Surrogate-model predictions

[ML-r2SCAN] zincblende aluminium arsenide [F-43m, #216], diffusion of interstitial vanadium, neutral: migration barrier = 1.51 eV